# Properties predicted by machine learning for real and hypothetical materials (not first-principles results)

We ran ML-r²SCAN on amorphous 89.5ZnO·10.5Al2O3 (remark: a learned potential made the glass) and found that its static dielectric constant is 11.2.
We ran ML-r²SCAN on amorphous 81.8In2O3·18.2HfO2 (remark: a learned potential made the glass) and found that its static dielectric constant is 16.8.
We ran ML-r²SCAN on amorphous 25.8In2O3·31.4ZnO·27.7SnO2·15.1HfO2 (remark: a learned potential made the glass) and found that its static dielectric constant is 16.1.
We ran ML-r²SCAN on a-Si0.32Y0.29Hf0.26Al0.13O0.99N0.533 (remark: a learned potential made the glass) and found that its static dielectric constant is 14.8.
When amorphous 31.6Y2O3·51.3MgO·17.1ZrO2 is calculated with ML-r²SCAN (remark: a learned potential made the glass), the static dielectric constant is 17.0.
When amorphous 88.9HfO2·11.1Y2O3 is calculated with ML-r²SCAN (remark: a learned potential made the glass), the static dielectric constant is 19.3.
We ran ML-r²SCAN on amorphous Si68B27Al5 oxynitride with 17% N (remark: a learned potential made the glass) and found that its static dielectric constant is 4.31.
When amorphous 56P2O5·44La2O3 is calculated with ML-r²SCAN (remark: a learned potential made the glass), the static dielectric constant is 11.9.
We ran ML-r²SCAN on a-Si0.84Zn0.16O0.701N0.759 (remark: a learned potential made the glass) and found that its static dielectric constant is 7.36.
When a-Ge15As4Te8Se73 is calculated with ML-r²SCAN (remark: a learned potential made the glass), the static dielectric constant is 9.7.
We ran ML-r²SCAN on a-Al0.75Si0.17Ca0.08O1.067N0.319 (remark: a learned potential made the glass) and found that its static dielectric constant is 8.9.
When amorphous Ti61C22P17 oxide is calculated with ML-r²SCAN (remark: a learned potential made the glass), the static dielectric constant is 15.3.
When a-Mg32Te23Se45 is calculated with ML-r²SCAN (remark: a learned potential made the glass), the static dielectric constant is 15.3.
When amorphous 82.4ZrO2·17.6Ga2O3 is calculated with ML-r²SCAN (remark: a learned potential made the glass), the static dielectric constant is 20.1.
We ran ML-r²SCAN on a-Al0.57Ti0.43O1.184N0.354 (remark: a learned potential made the glass) and found that its static dielectric constant is 17.3.
When a-Ti40Te9Se51 is calculated with ML-r²SCAN (remark: a learned potential made the glass), the static dielectric constant is 23.3.
When a-Zr0.73Hf0.14Ba0.13O1.454N0.277 is calculated with ML-r²SCAN (remark: a learned potential made the glass), the static dielectric constant is 22.7.
When a-As11Sb39Te31S19 is calculated with ML-r²SCAN (remark: a learned potential made the glass), the static dielectric constant is 37.7.
We ran ML-r²SCAN on amorphous 81SnO2·14.3Ta2O5·4.8In2O3 (remark: a learned potential made the glass) and found that its static dielectric constant is 15.6.
We ran ML-r²SCAN on a-In11Ge23Te39Se27 (remark: a learned potential made the glass) and found that its static dielectric constant is 20.2.
When amorphous 25.8Ga2O3·46.5SiO2·27.7BaO is calculated with ML-r²SCAN (remark: a learned potential made the glass), the static dielectric constant is 8.9.
When amorphous 86.4SiO2·13.6Lu2O3 is calculated with ML-r²SCAN (remark: a learned potential made the glass), the static dielectric constant is 5.94.
When a-Ge33Sb6Te20Se41 is calculated with ML-r²SCAN (remark: a learned potential made the glass), the static dielectric constant is 16.9.
When amorphous 48.2SiO2·34.1ZrO2·9.4Al2O3·8.2La2O3 is calculated with ML-r²SCAN (remark: a learned potential made the glass), the static dielectric constant is 11.6.